Estimated by a model fitted to DFT

[ML-estimated r2SCAN+rVV10] R-3m MoB2(10-14) on P4/nmm TaMoN(001): work of separation W_sep = 2.5 J/m^2
[ML-estimated r2SCAN+rVV10] ZrW2(111) on Co2MnSi(111): work of separation W_sep = 5.15 J/m^2
[ML-estimated r2SCAN+rVV10] P4/nmm SrHCl(001) on Cmc21 SrBi2Ta2O9(100): work of separation W_sep = 0.53 J/m^2
[ML-estimated r2SCAN+rVV10] CdZnTe2(100) [zincblende (110)] on Cu2GeSe3(010): work of separation W_sep = 0.33 J/m^2
[ML-estimated r2SCAN+rVV10] YGe3(010) on Ba2TiO4(001) (remark: this method failed a lab check: work of separation): work of separation W_sep = 0.92 J/m^2
[ML-estimated r2SCAN+rVV10] Pnma SnSe(100) on R-3m RbHoSe2(10-11): work of separation W_sep = 0.31 J/m^2
[ML-estimated r2SCAN+rVV10] PtAs2(110) on HfS3(001): work of separation W_sep = 0.4 J/m^2
[ML-estimated r2SCAN+rVV10] Fm-3m ScSb(100) on P213 CoSi(100): work of separation W_sep = 1.66 J/m^2
[ML-estimated r2SCAN+rVV10] I4/m Ti5Te4(110) on Fm-3m Li2Se(111) (remark: this method failed a lab check: work of separation): work of separation W_sep = 0.4 J/m^2
[ML-estimated r2SCAN+rVV10] CoSi(111) on TiSe2(0001): work of separation W_sep = 1.94 J/m^2
[ML-estimated r2SCAN+rVV10] Bi2O3(010)–Zr(0001) interface (remark: this method failed a lab check: a work of adhesion's change between two substrates): work of separation W_sep = 3.55 J/m^2
[ML-estimated r2SCAN+rVV10] TlSbTe2(0001) on AgScO2(01-12): work of separation W_sep = 0.32 J/m^2
[ML-estimated r2SCAN+rVV10] trigonal GeO2(10-10) on SrCO3(001): work of separation W_sep = 1.37 J/m^2
[ML-estimated r2SCAN+rVV10] P63/mmc Ti3SiC2(0001) on 4H SiC(0001)B (remark: this method failed a lab check: work of separation): work of separation W_sep = 6.28 J/m^2
[ML-estimated r2SCAN+rVV10] MnPt(001) on BaNb4O6(001): work of separation W_sep = 2.5 J/m^2
[ML-estimated r2SCAN+rVV10] Pnma BaCO3(001) on 6H SiC(0001)B: work of separation W_sep = 1.46 J/m^2
[ML-estimated r2SCAN+rVV10] V3Sb(100) on Cs2PtCl6(100) (remark: this method failed a lab check: work of separation): work of separation W_sep = 0.55 J/m^2
[ML-estimated r2SCAN+rVV10] Mn5Ge3(10-10) on NbIr(101): work of separation W_sep = 3.46 J/m^2
[ML-estimated r2SCAN+rVV10] Ca-terminated CaSnO3(010)–K(110) interface (remark: this method failed a lab check: a work of adhesion's change between two substrates): work of separation W_sep = 0.5 J/m^2
[ML-estimated r2SCAN+rVV10] TiPtGe(110) on Rb2Se(110): work of separation W_sep = 1.13 J/m^2
[ML-estimated r2SCAN+rVV10] Fm-3m NaCl(110) on Pnnm RuAs2(010): work of separation W_sep = 0.52 J/m^2
[ML-estimated r2SCAN+rVV10] CaSO4(001) on Nb2O5(001): work of separation W_sep = 0.56 J/m^2
[ML-estimated r2SCAN+rVV10] Fm-3m Rh(111) on Fd-3m ZrW2(110): work of separation W_sep = 5.63 J/m^2
[ML-estimated r2SCAN+rVV10] Fe3Al2Si4(001) on DyH2(111): work of separation W_sep = 2.39 J/m^2
[ML-estimated r2SCAN+rVV10] CdSnP2(110) on CdBr2(0001): work of separation W_sep = 0.17 J/m^2
[ML-estimated r2SCAN+rVV10] V2O5(001)–Cr(110) interface (remark: this method failed a lab check: a work of adhesion's change between two substrates): work of separation W_sep = 2.17 J/m^2
[ML-estimated r2SCAN+rVV10] PtSe2(0001) on ZnF2(100) (remark: this method failed a lab check: work of separation): work of separation W_sep = 0.32 J/m^2
[ML-estimated r2SCAN+rVV10] Pm-3m ScAl3(110) on P63/mmc Os(10-11): work of separation W_sep = 4.39 J/m^2
[ML-estimated r2SCAN+rVV10] ZrH2(101) on PtGe(011): work of separation W_sep = 2.25 J/m^2
[ML-estimated r2SCAN+rVV10] AgInO2(01-12) on Na2Se(110): work of separation W_sep = 0.91 J/m^2
[ML-estimated r2SCAN+rVV10] LaRu2(111) on ScNi2(111): work of separation W_sep = 3.43 J/m^2
[ML-estimated r2SCAN+rVV10] SrTl(110) on AgAlSe2(101) (remark: this method failed a lab check: work of separation): work of separation W_sep = 1.13 J/m^2